These calculated values have been blurred a little, so none is exact

Formula & System & Theory & Remark & (-3/-2) thermodynamic transition level above the valence band edge [eV] \\
\hline
m-HfO$_2$ & O$_{i}$–W$_{Hf}$ complex & approximate HSE06 & W_Hf–O_i(-2) is lower with its parts further apart; the host may rearrange around W_Hf–O_i(-3) & 4.38 \\